Q: What does ML-r²SCAN give for Ca and Ru on each other's sites in Ca2RuS4 in P21/c (charge: 0)?
A: The antisite pair formation energy (nearby sites) is 2.61 eV.

Q: What does ML-r²SCAN give for Al/Ga site exchange in GaAlSe3 in No. 155 (charge: 0)?
A: The antisite pair formation energy (nearby sites) is 0.03 eV.

Task: estimate the ML-r²SCAN result for Ta/Nb site exchange in Ta3Nb4Mn in No. 47 (charge: 0).
Answer: antisite pair formation energy (nearby sites) -0.17 eV

Q: What does ML-r²SCAN give for Ru/Ge site exchange in Ta5GeRu2 in No. 140 (charge: 0)?
A: The antisite pair formation energy (nearby sites) is 0.66 eV.